Machine-learning estimates, not calculations

{"compound": "α-Al₂O₃", "space_group": "R3̄c, no. 167", "system": "Ga_Al–Sn_Al complex", "method": "ML-predicted HSE06", "binding energy E_b for Ga_Al× + Sn_Al• -> (Ga_Al-Sn_Al)• (positive if bound) [eV]": 0.03}
{"compound": "quartz (SiO₂)", "space_group": "P3₂21, no. 154", "system": "P_O–Kᵢ complex", "method": "ML-predicted HSE06", "binding energy E_b for Fermi level at the conduction band minimum (positive if bound) [eV]": 0.2}
{"compound": "diamond cubic Si", "system": "Se_Si–Liᵢ complex", "method": "surrogate HSE06", "binding energy E_b for Fermi level at the conduction band minimum (positive if bound) [eV]": 0.54}
{"compound": "baddeleyite-type HfO₂", "system": "Al_Hf–V_Hf complex", "method": "ML-predicted HSE06", "binding energy E_b for Al_Hf′ + V_Hf× -> (Al_Hf-V_Hf)′ (positive if bound) [eV]": 0.77}
{"compound": "wurtzite GaN", "space_group": "P63mc", "system": "interstitial Ga next to interstitial K", "method": "estimated HSE06", "binding energy E_b for Fermi level at the valence band maximum (positive if bound) [eV]": -1.03}
{"compound": "beta-Ga₂O₃", "system": "Beᵢ–Niᵢ complex", "method": "surrogate HSE06", "binding energy E_b for neutral pair from neutral constituents (positive if bound) [eV]": 0.43}
{"compound": "4H-SiC", "space_group": "P6₃mc, no. 186", "system": "Re_Si–V_Si complex", "method": "ML-estimated HSE06", "binding energy E_b for neutral pair from neutral constituents (positive if bound) [eV]": 2.22}
{"compound": "zinc-blende GaAs", "space_group": "F-43m", "system": "Cl on As's site next to interstitial H", "method": "surrogate HSE06", "binding energy E_b for Cl_As•• + Hᵢ′ -> (Cl_As-Hᵢ)• (positive if bound) [eV]": 1.6}
{"compound": "monoclinic ZrO₂", "system": "F_O–Sn_Zr complex", "method": "estimated HSE06", "binding energy E_b for F_O• + Sn_Zr× -> (F_O-Sn_Zr)• (positive if bound) [eV]": 0.08}